Estimated by a model fitted to DFT

Compound, Theory, Remark, Work of separation W_sep [J/m2]
Pt₃Si(10-1) (C2/m) grown on TlCl(100) (Pm-3m), ML-r2SCAN+rVV10, this method failed a lab check: work of separation, 0.59
MoTe₂(0001) (P6₃/mmc) grown on Na₃OCl(110) (Pm-3m), ML-r2SCAN+rVV10, -, 0.29
P63/mmc Hf(0001) on Fm-3m SrS(100), ML-r2SCAN+rVV10, this method failed a lab check: work of separation, 1.11
Ga(111) (Cmce) grown on Pa(110) (I4/mmm), ML-r2SCAN+rVV10, -, 2.73
SrIn₂P₂(0001) (P6₃/mmc) grown on TiS₃(101) (P2₁/m), ML-r2SCAN+rVV10, -, 1.1
La₃TaO₇(110) (Cmcm) grown on YOF(0001) (R-3m), ML-r2SCAN+rVV10, -, 0.78
PrMg₂(100) (Fd-3m) grown on NbAs(001) (I4₁md), ML-r2SCAN+rVV10, -, 2.95
Fe(100) (Im-3m) grown on Mg₂GeO₄(110) (Fd-3m), ML-r2SCAN+rVV10, this method failed a lab check: work of separation, 1.95
SrNb₄O₆(001) (P4/mmm) grown on TbAs(100) (Fm-3m), ML-r2SCAN+rVV10, -, 1.68
Cu₃Sn(100) (Pmmn) grown on Ni₃Si(110) (Pm-3m), ML-r2SCAN+rVV10, -, 3.62
P4/mmm NbRu(111) on F-43m InP(110), ML-r2SCAN+rVV10, this method failed a lab check: work of separation, 2.85
I-42m Cu2CdSnS4(001) on P41212 MgAs4(100), ML-r2SCAN+rVV10, -, 0.71